These calculated values have been blurred a little, so none is exact

- HfZrO4 (Pc), yttrium atom occupying a zirconium site beside yttrium replacing a zirconium atom, an ordered alloy: approximate HSE06 binding energy with pair and constituents neutral 0.56 eV
- silicon, N interstitial and substitutional Sb on the Si site side by side: approximate HSE06 association energy for Sb_Si(+1) + N_i(0) → Sb_Si–N_i(+1) -0.07 eV
- low quartz (SiO2), nearest-neighbor pair of an O interstitial and a Sn atom occupying a Si site: approximate HSE06 binding energy for Sn_Si(0) + O_i(+1) → Sn_Si–O_i(+1) 0.78 eV
- wurtzite GaN, iron substituting for gallium paired with silicon substituting for gallium: approximate HSE06 binding energy (positive if they attract) (Fermi level at mid-gap) 0.34 eV
- monoclinic ZrO2 (P21/c), complex of a single Si atom replacing Zr and the F_i defect at nearest-neighbour separation: approximate HSE06 (remark: Si_Zr–F_i(+1) can rearrange into a lower defect; Si_Zr–F_i can rearrange into a lower defect; the host may rearrange around Si_Zr–F_i(+1); the host may rearrange around F_i(0); F_i can rearrange into a lower defect) binding energy (positive if they attract) (Si_Zr(+1) + F_i(0) → Si_Zr–F_i(+1)) 0.58 eV
- wurtzite ZnO, Li interstitial and Cu occupying one Zn site on neighbouring sites: approximate HSE06 binding energy with pair and constituents neutral 1.15 eV
- 3C-SiC, single C atom replacing Si next to N at a site normally held by C: approximate HSE06 energy gain upon C_Si(0) + N_C(+1) → C_Si–N_C(+1) -0.01 eV
- monoclinic HfO2, In on Hf's site next to S on O's site: approximate HSE06 (remark: a level of In_Hf–S_O may be missing) energy lowering upon pairing, In_Hf(-1) + S_O(+2) → In_Hf–S_O(+1) 1.15 eV
- MgO (Fm-3m), first-neighbour pair formed by Ga substituting for Mg and Ga occupying one Mg site: approximate HSE06 binding energy of the complex formed via Ga_Mg(+1) + Ga_Mg(+1) → Ga_Mg–Ga_Mg(+2) -0.43 eV
- alpha-Al2O3 (R-3c), one N atom in place of a host O atom as a nearest neighbour of the Si-on-Al substitution: approximate HSE06 complex binding energy for total charge -2 1.09 eV
- bixbyite In2O3, Hf occupying one In site paired with Ti substituting for In at nearest-neighbour distance: approximate HSE06 binding energy for E_F pinned at the host's own trapped hole's level -0.38 eV
- germanium, Bi on Ge's site next to Ga on Ge's site: approximate HSE06 binding energy (positive if they attract) (Bi_Ge(+1) + Ga_Ge(-1) → Bi_Ge–Ga_Ge(0)) 0.15 eV
- bixbyite Y2O3, Ca on Y's site next to Ge on Y's site: approximate HSE06 (remark: some electrons of Ca_Y–Ge_Y(-4) may be the host's own; some electrons of Ge_Y(-3) may be the host's own) complex binding energy for total charge -4 -1.21 eV
- wurtzite AlN, complex of a single Be atom replacing Al and the H_i defect at nearest-neighbour separation: approximate HSE06 binding energy (positive if they attract) (between neutral defects) 4.9 eV
- beta-Si3N4, oxygen interstitial beside an oxygen atom at an interstitial site: approximate HSE06 (remark: O_i–O_i(-4) may not be converged; O_i–O_i can rearrange into a lower defect; the host may rearrange around O_i(-2)) association energy for O_i(-2) + O_i(-2) → O_i–O_i(-4) -1.34 eV
- C (Fd-3m), Si_C-C_i complex: approximate HSE06 binding energy (positive if they attract) (Si_C(0) + C_i(+1) → Si_C–C_i(+1)) 1.22 eV
- zinc-blende ZnS, Cl-on-S substitution immediately neighbouring an empty Zn lattice site: approximate HSE06 (remark: the host may rearrange around Cl_S–v_Zn(+1)) binding energy (positive if they attract) (Cl_S(+1) + v_Zn(0) → Cl_S–v_Zn(+1)) 0.53 eV
- β-Ga2O3, interstitial Li beside Be replacing a Ga atom: approximate HSE06 E_B (neutral) 4.42 eV
- zinc-blende CdTe, complex of a vacancy left by a missing Te atom and one In atom in place of a host Cd atom at nearest-neighbour separation: approximate HSE06 neutral-state association energy 0.4 eV
- zinc-blende GaAs, Be_Ga-Si_Ga complex: approximate HSE06 charge-neutral pair binding energy 1.37 eV
- SiGe, ordered as zinc blende (the real alloy is random), P on Si's site next to interstitial O: approximate HSE06 (remark: P_Si–O_i(+1) can rearrange into a lower defect; P_Si(+1) can rearrange into a lower defect) binding energy, neutral complex from neutral partners 0.48 eV
- bulk 2H-WSe2, oxygen on the selenium site paired with a missing selenium atom: approximate HSE06 pair binding energy (O_Se(0) + v_Se(-1) → O_Se–v_Se(-1)) 0.46 eV
- cubic BN, one C atom in place of a host B atom adjacent to a vacancy on the B sublattice: approximate HSE06 charge-neutral pair binding energy 4.11 eV
- crystalline InGaZnO4, with Ga and Zn ordered in rows, nearest-neighbour configuration of the V_In defect and the O monovacancy: approximate HSE06 complex binding energy for total charge 0 2.08 eV
- rutile SnO2 (P42/mnm), nearest-neighbour pair of Al on the Sn sublattice and the Al-on-Sn substitution: approximate HSE06 neutral complex dissociation energy 0.67 eV
- CuAu-I ordered InGaAs2, nearest-neighbor pair of a H_i interstitial and a Te atom occupying an As site, an ordered alloy: approximate HSE06 (remark: the host may rearrange around Te_As–H_i(0)) binding energy of the neutral pair 0.08 eV
- cubic BAs, V_As defect next to Si at a site normally held by As: approximate HSE06 (remark: Si_As–v_As(0) can rearrange into a lower defect; v_As(+1) can rearrange into a lower defect) binding energy (positive if they attract) (Si_As(-1) + v_As(+1) → Si_As–v_As(0)) 0.5 eV
- zinc-blende ZnSe, vacancy of Zn next to a vacancy of Zn: approximate HSE06 (remark: v_Zn–v_Zn(0) can rearrange into a lower defect; the host may rearrange around v_Zn–v_Zn(0); v_Zn–v_Zn can rearrange into a lower defect; the host may rearrange around v_Zn(+1)) equilibrium binding energy at the valence band's top 1.3 eV
- tetragonal SrTiO3, one Na atom in place of a host Sr atom with Na at a site normally held by Sr as its nearest neighbour: approximate HSE06 (remark: sensitive to the host's soft mode; the perfect host can distort, which the reference lacks) binding energy (positive if they attract) (Fermi level at mid-gap) -0.3 eV
- cuprite Cu2O, O vacancy beside a Na atom occupying a Cu site: approximate HSE06 binding energy (positive if they attract) (Na_Cu(0) + v_O(0) → Na_Cu–v_O(0)) -0.51 eV
- bulk 2H-MoS2, F_S-V_Mo pair: approximate HSE06 binding energy (positive if they attract) (F_S(0) + v_Mo(-1) → F_S–v_Mo(-1)) 2.32 eV
- rutile TiO2, Nb_Ti-V_Ti complex: approximate HSE06 (remark: sensitive to the host's soft mode) binding energy for E_F pinned at the host's own trapped electron's level 0.48 eV